README: all listed values are machine-learned estimates of what the stated method would give and should not be cited as calculations or measurements. Some random noise has been added.

The table lists the surrogate r2SCAN bulk-to-interface segregation energy for tin substituting for Si at the interface that silicon(111) forms with rhenium monosilicide (remark: an idealized interface) as -0.03 eV.
At the surrogate r2SCAN level, the relaxed separation work (lower of the values for leaving the impurity on the film or on the substrate) for an interface holding 2.6 atoms/nm² of carbon between nickel(111) and zirconia(100) (polar orthorhombic hafnia type) (remark: not checked against measurements) is about 1.5 J/m^2.
The overall binding energy for the CBiV cluster in α-germanium (remark: all defects neutral), according to surrogate HSE06, is 1.80 eV.
Density functional theory with surrogate r2SCAN puts the segregation energy (dopant energy at the best interface site minus that inside the semiconductor) for boron at an interstitial site at the buried interface of tin-covered germanium(111) (remark: an idealized interface) at -1.99 eV.
For the film-substrate work of separation (including relaxation, with the impurity remaining on the surface where it is more stable) for iridium(111) bonded to rock salt-type potassium chloride (001) with hydrogen at an areal density of 5.1 nm^-2 in between (remark: this method failed a lab check: a work of adhesion's change between two substrates), the surrogate r2SCAN+rVV10 value is 0.2 J/m^2.
